ML-DFT-r2SCAN predicts that tetragonal Co5HfAs in #123 has an estimated E_gap of 0.00 eV.
ML-DFT-r2SCAN predicts that tetragonal AlYCa2 in #123 has an estimated E_gap of 0.00 eV.
ML-DFT-r2SCAN gives monoclinic Pt5Si in #12 a modulus of rigidity of 55 GPa.
ML-DFT-r2SCAN gives tetragonal NpPa2CdO8 in #119 an estimated E_gap of 1.29 eV.
ML-RPBE gives the (11-20) surface of Ta2V3Ge in R-3m a RPBE adsorption energy of OH of -1.89 eV.
ML-evGW0 predicts that orthorhombic BiZn2O2N in #36 has an estimated E_gap of 2.99 eV.
ML-r2SCAN+rVV10 with HSE06 band edges gives Cu(100)/1L-MoSe2 (remark: this method failed a lab check) an n-SBH of 0.67 eV.
ML-DFT-r2SCAN gives tetragonal Al6Rh7Cr46 in #139 a ΔH_f of -0.10 eV per atom.
ML-DFT-r2SCAN predicts that a-Si0.59Y0.29Sc0.12O1.795 (remark: a learned potential made the glass) has an estimated gap with tail states of 4.60 eV.
ML-r2SCAN+rVV10 predicts that a-Se17Te57Ti26 (remark: a learned potential made the glass) has a formation energy per atom (E_form) of -0.47 eV per atom.
ML-r2SCAN+U and HSE06 gives monoclinic InFe2F8·2H2O in #15 an ε(0) of 7.8.
ML-r2SCAN+rVV10 with HSE06 band edges gives I-42m Cu2HgSiTe4(001) on Fm-3m Au(100) a valence band offset (Cu2HgSiTe4 relative to Au) of 0.41 eV.